Surrogate-model predictions (not simulated directly):

[ML-r²SCAN+rVV10] K2Na2ZnS2 (R-3m, No. 166): DOS effective mass md* of the conduction band = 0.54 m_e